Machine-learning estimates, not calculations

ML-predicted r2SCAN+rVV10 run on Ta2C(01-11) (P-3m1)/Nb3Si2(111) (P4/mbm) finished: separation work = 4.28 J/m²
ML-predicted r2SCAN+rVV10 run on MoO2(100) (P4_2/mnm)/MgF2(110) (P4_2/mnm) (remark: this method failed a lab check: work of separation) finished: separation work = 1.05 J/m²
ML-predicted r2SCAN+rVV10 run on CuAu(110) (P4/mmm)/ZrAl3(101) (I4/mmm) finished: separation work = 3.3 J/m²
ML-predicted r2SCAN+rVV10 run on SrCl2(110) (Fm-3m)/LaOCl(001) (P4/nmm) finished: separation work = 0.29 J/m²
ML-predicted r2SCAN+rVV10 run on TiRu(100) (Pm-3m)/LaZn5(11-21) (P6/mmm) finished: separation work = 3.82 J/m²
ML-predicted r2SCAN+rVV10 run on R-3m HgIn(01-12) on F-43m AlSb(110) (remark: this method failed a lab check: work of separation) finished: separation work = 0.78 J/m²
ML-predicted r2SCAN+rVV10 run on Ag3Sn(100) (Pmmn)/GaSb(110) (F-43m) (remark: this method failed a lab check: work of separation) finished: separation work = 1.08 J/m²
ML-predicted r2SCAN+rVV10 run on Mg2Si(110) (Fm-3m)/CaBr2(010) (Pnnm) finished: separation work = 0.85 J/m²
ML-predicted r2SCAN+rVV10 run on Pd(001)/Mg-terminated KMgF3(001) (remark: this method failed a lab check: a work of adhesion's change between two substrates) finished: ideal work of separation (W_sep) = 0.61 J/m²
ML-predicted r2SCAN+rVV10 run on Rh(100) (Fm-3m)/Nb5N6(10-10) (P6_3/mcm) finished: separation work = 4.84 J/m²
ML-predicted r2SCAN+rVV10 run on NbAu2(10-10) (P6/mmm)/CoSi(111) (P2_13) finished: separation work = 4.44 J/m²
ML-predicted r2SCAN+rVV10 run on InTaO4(110) (P2/c)/Sc2S3(001) (Fddd) finished: separation work = 0.86 J/m²
ML-predicted r2SCAN+rVV10 run on Pb(001) on LaPO4(001) (monazite structure) (remark: this method failed a lab check: a work of adhesion's change between two substrates) finished: ideal work of separation (W_sep) = 0.38 J/m²
ML-predicted r2SCAN+rVV10 run on Zr(10-10) (P6_3/mmc)/HfB2(10-11) (P6/mmm) finished: separation work = 4.02 J/m²
ML-predicted r2SCAN+rVV10 run on Cs(110) (Im-3m)/MnTiO3(0001) (R-3) (remark: this method failed a lab check: work of separation) finished: separation work = 1 J/m²
ML-predicted r2SCAN+rVV10 run on ZrRh3(110) (Pm-3m)/Ir3Si(110) (I4/mcm) finished: separation work = 4.84 J/m²
ML-predicted r2SCAN+rVV10 run on Mo3B2(201) (P4/mbm)/TiPtSn(110) (F-43m) (remark: this method failed a lab check: work of separation) finished: separation work = 3.84 J/m²
ML-predicted r2SCAN+rVV10 run on Ir(001) on Al-ended Ti2AlC(0001) (211 MAX structure) (remark: this method has passed no lab check, and failed one on pairs that react) finished: ideal work of separation (W_sep) = 5.83 J/m²
ML-predicted r2SCAN+rVV10 run on Rh(111)/ZnTiO3(10−14) (remark: this method failed a lab check: a work of adhesion's change between two substrates) finished: ideal work of separation (W_sep) = 1.39 J/m²
ML-predicted r2SCAN+rVV10 run on I4/mmm La2BiO2(103) on Imma BaAg2(011) finished: separation work = 0.83 J/m²
ML-predicted r2SCAN+rVV10 run on Hf3Te2(001) (I4/mmm)/Cs(110) (Im-3m) finished: separation work = 0.56 J/m²
ML-predicted r2SCAN+rVV10 run on Ti5Se4(110) (I4/m)/TiSi(001) (Pnma) finished: separation work = 1.82 J/m²
ML-predicted r2SCAN+rVV10 run on TbMg(100) (Pm-3m)/Ta3AlC2(0001) (P6_3/mmc) finished: separation work = 3.29 J/m²
ML-predicted r2SCAN+rVV10 run on Ag(100) (Fm-3m)/NiB(110) (Cmcm) finished: separation work = 2.5 J/m²
ML-predicted r2SCAN+rVV10 run on Co2B(101) (I4/mcm)/ZnO(0001)A (P6_3mc) (remark: this method failed a lab check: work of separation) finished: separation work = 2.02 J/m²
ML-predicted r2SCAN+rVV10 run on P-6m2 TaN(10-11) on Fd-3m C(111) (remark: this method failed a lab check: work of separation) finished: separation work = 5.66 J/m²
ML-predicted r2SCAN+rVV10 run on NbN(10-11) (P-6m2)/Cr(111) (Im-3m) finished: separation work = 3.88 J/m²
ML-predicted r2SCAN+rVV10 run on La(100) (Fm-3m)/SrTl(100) (Pm-3m) finished: separation work = 1.91 J/m²
ML-predicted r2SCAN+rVV10 run on Im-3m W(110) on I4/mmm Ba4As2O(001) (remark: this method failed a lab check: work of separation) finished: separation work = 1.48 J/m²
ML-predicted r2SCAN+rVV10 run on LaCuO3(01-12) (R-3c)/CaSnO3(010) (Pnma) (remark: this method failed a lab check: work of separation) finished: separation work = 3.15 J/m²
ML-predicted r2SCAN+rVV10 run on TiTe2(0001) (P-3m1)/RbTmO2(10-14) (R-3m) (remark: this method failed a lab check: work of separation) finished: separation work = 0.39 J/m²
ML-predicted r2SCAN+rVV10 run on NiSb(10-10) (P6_3/mmc)/CaPtF6(01-12) (R-3) (remark: this method failed a lab check: work of separation) finished: separation work = 0.49 J/m²